Machine-learning estimates, not calculations

ML-predicted r2SCAN+rVV10 predicts that P6/mmm LaCu2(10-11) on I4/mcm Mo5Si3(101) has a work of separation of 2.84 J m⁻².
ML-predicted r2SCAN+rVV10 gives Pm-3m YAg(100) on P42/nmc ZrO2(100) (remark: this method failed a lab check: work of separation) a work of separation of 2.47 J m⁻².
ML-predicted r2SCAN+rVV10 gives FeNi3(110)/TeO2(110) (remark: this method failed a lab check: work of separation) a work of separation of 2.27 J m⁻².
ML-predicted r2SCAN+rVV10 predicts that Co2Al9(001)/CoO(100) (remark: this method failed a lab check: work of separation) has a work of separation of 1.55 J m⁻².
ML-predicted r2SCAN+rVV10 gives Cmc21 Cs2S3(010) on Ibam SiS2(010) a work of separation of 0.18 J m⁻².
ML-predicted r2SCAN+rVV10 predicts that R-3m PdCoO2(0001) on P6/mmm SrAg5(0001) has a work of separation of 3.55 J m⁻².
ML-predicted r2SCAN+rVV10 gives Ti(0001) in contact with Fe2P-type Pd2Si(11−21) (remark: this method has passed no lab check, and failed one on pairs that react) a work of separation of 4.18 J m⁻².
ML-predicted r2SCAN+rVV10 gives Ti(10-11)/6H SiC(0001)B (remark: this method failed a lab check: work of separation) a work of separation of 6.01 J m⁻².
ML-predicted r2SCAN+rVV10 gives Ge(111)/Mg2Sn(111) a work of separation of 1.22 J m⁻².
ML-predicted r2SCAN+rVV10 gives CrGeTe3(0001)/hexagonal BN(0001) a work of separation of 0.3 J m⁻².
ML-predicted r2SCAN+rVV10 predicts that SrHg(100)/AlF3(11-20) (remark: this method failed a lab check: work of separation) has a work of separation of 0.99 J m⁻².
ML-predicted r2SCAN+rVV10 predicts that Sc(0001) in contact with scheelite-type BaWO4(101) (remark: this method failed a lab check: a work of adhesion's change between two substrates) has a work of separation of 1.05 J m⁻².
ML-predicted r2SCAN+rVV10 gives Co2Al9(101)/MoGe2(001) a work of separation of 3.62 J m⁻².
ML-predicted r2SCAN+rVV10 predicts that Ru(10-11)/SiO2(100) (P41212) (remark: this method failed a lab check: work of separation) has a work of separation of 2.43 J m⁻².
ML-predicted r2SCAN+rVV10 predicts that Sb2S3(101)/La3TaO7(001) has a work of separation of 0.6 J m⁻².
ML-predicted r2SCAN+rVV10 gives ZnF2(100)/SrIn2O4(001) a work of separation of 1.9 J m⁻².
ML-predicted r2SCAN+rVV10 gives ThN(111)/SnSe(100) (Pnma) (remark: this method failed a lab check: work of separation) a work of separation of 1.77 J m⁻².
ML-predicted r2SCAN+rVV10 gives Ge(100)/AlP(110) a work of separation of 1.39 J m⁻².
ML-predicted r2SCAN+rVV10 gives cubic C(100)/CaMoO4(101) a work of separation of 0.63 J m⁻².
ML-predicted r2SCAN+rVV10 predicts that MgB2(10-11)/LaYO3(001) (remark: this method failed a lab check: work of separation) has a work of separation of 1.76 J m⁻².
ML-predicted r2SCAN+rVV10 predicts that V2GaC(0001)/ThRh3(111) has a work of separation of 5.07 J m⁻².
ML-predicted r2SCAN+rVV10 gives Ti(10-11)/TaSe3(10-1) a work of separation of 2.84 J m⁻².
ML-predicted r2SCAN+rVV10 predicts that TiO(20-1)/CuAlS2(110) (remark: this method failed a lab check: work of separation) has a work of separation of 1.28 J m⁻².
ML-predicted r2SCAN+rVV10 gives Ce(001) in contact with TiO2(110) (rutile type) (remark: this method failed a lab check: a work of adhesion's change between two substrates) a work of separation of 2.82 J m⁻².